Approximate values from a learned model for real and hypothetical materials.

Task: estimate the ML-r2SCAN+U result for Ba3Hf8Mn4O36Sr9 [P-1] (300 K).
Answer: lattice thermal conductivity at a grain size of 100 nm 2.94 W m⁻¹ K⁻¹

Q: What does ML-DFT (r2SCAN) give for Rb2NpF6 [Cmcm]?
A: The elastic constant C44 is 16.8 GPa.